Machine-learning estimates, not calculations

## hexagonal Hf₅Al₃N(10-10) grown on orthorhombic Ti₃B₄(001)
ML-predicted r2SCAN+rVV10 results
work of interfacial separation: 3.1 J/m2

## tetragonal YSi₂(103) grown on orthorhombic YCuS₂(100)
ML-predicted r2SCAN+rVV10 results
remark: this method failed a lab check: work of separation
work of interfacial separation: 0.9 J/m2

## tetragonal Pd₄S(110) grown on hexagonal ZrTe(10-10)
ML-predicted r2SCAN+rVV10 results
work of interfacial separation: 1.7 J/m2

## rhombohedral CuInO₂(01-12) grown on orthorhombic Ag₂SO₄(001)
ML-predicted r2SCAN+rVV10 results
work of interfacial separation: 0.9 J/m2